crystal & symmetry & theory & predicted absorption threshold measured from the band-gap energy [eV] \\
\hline
triclinic C10H12BrWO4 & No. 2 & ML-r2SCAN+rVV10 shifted to the HSE06 gap & 0.039 \\
tetragonal AlGe2B3C12O12F16 & No. 87 & ML-r2SCAN+rVV10 shifted to the HSE06 gap & 0.066 \\
orthorhombic LaTaOF4 & No. 19 & ML-r2SCAN+rVV10 shifted to the HSE06 gap & 0.061 \\
Mg4Si7O18 & Cccm & ML-r2SCAN shifted to the HSE06 gap & 0.864 \\
triclinic C9H14BrCl3 & No. 2 & ML-r2SCAN+rVV10 shifted to the HSE06 gap & 0.105 \\
monoclinic Rb2SInCl4 & No. 11 & ML-r2SCAN+rVV10 shifted to the HSE06 gap & 0.295 \\
AcCuSbH & P3m1 & ML-r2SCAN shifted to the HSE06 gap & 0.740 \\
orthorhombic LaBAl2O6 & No. 44 & ML-r2SCAN shifted to the HSE06 gap + SOC & 0.490 \\
RaWO4 & P2/c & ML-r2SCAN shifted to the HSE06 gap & 0.208 \\
triclinic C12H8ClF3P2O3 & No. 2 & ML-r2SCAN+rVV10 shifted to the HSE06 gap & 0.043 \\
La2Ni2O3Se2 & I4/mmm & ML-r2SCAN shifted to the HSE06 gap & 0.296 \\
orthorhombic NaMgF3 & No. 62 & ML-r2SCAN+U shifted to the HSE06 gap & 0.154 \\
cubic K4NbPu3O12 & No. 229 & ML-r2SCAN shifted to the HSE06 gap & 0.170 \\
triclinic Hf6F9N15O4 & No. 2 & ML-r2SCAN+rVV10 shifted to the HSE06 gap & 0.134 \\
rhombohedral ordered Mg0.5Zn0.5Po & No. 160 & ML-r2SCAN+rVV10 shifted to the HSE06 gap & 0.044 \\
orthorhombic Ag2C3P3H3I2 & No. 36 & ML-r2SCAN shifted to the HSE06 gap & 0.274 \\